At the ML-HSE06 + SOC level, the junction between In0.5Ga0.5P and Sn grown on GaAs(001) (remark: this method failed a lab check) shows a conduction band offset of Sn with respect to In0.5Ga0.5P of -0.2 eV.
According to ML-r2SCAN meta-GGA, Ca6 Co1 Ga2 Ni1 Sr6 (P-6m2) has a rigidity modulus of 12 GPa.